{"formula": "tetragonal Sc3SbSeS5", "sg": "I4122, tetragonal", "xc": "ML-r²SCAN+rVV10", "shear modulus [GPa]": 32.0}
{"formula": "rhombohedral Zr2AuNi3", "sg": "R-3m, rhombohedral", "xc": "ML-DFT (r2SCAN)", "shear modulus [GPa]": 69}